Neural-network predictions for known or invented materials (not calculations).

| compound | space group | theory | unscreened plasma frequency [eV] |
|---|---|---|---|
| CoPt7 | P-6m2, no. 187 | ML-r2SCAN meta-GGA | 5.75 |